A fitted model's guesses (not calculations):

- Co<sub>2</sub>Sb<sub>3</sub>Te<sub>3</sub>Os (Pc, no. 7): ML-HSE06 hybrid DFT high-frequency relative permittivity 18.6
- Er<sub>2</sub>SiO<sub>4</sub>Se (Pbcm, no. 57): ML-HSE06 hybrid DFT high-frequency relative permittivity 4.55
- CuV<sub>3</sub>O<sub>8</sub> (P-1, no. 2): ML-r²SCAN+U and HSE06 high-frequency relative permittivity 5.06
- BaBiO(AsO3) (Pnma): ML-HSE06 hybrid DFT high-frequency relative permittivity 3.76
- Ca24Co5TiO36 (P-3): ML-HSE06, on the structure from r²SCAN+U high-frequency relative permittivity 4.07
- ZnPdO2 (P21): ML-HSE06, on the structure from r²SCAN+U high-frequency relative permittivity 5.97
- HfTiV<sub>4</sub>O<sub>14</sub> (P6<sub>3</sub>, no. 173): ML-r2SCAN meta-GGA high-frequency relative permittivity 4.24
- K<sub>2</sub>UZrO<sub>6</sub> (C2/c, no. 15): ML-PBEsol+U high-frequency relative permittivity 4.25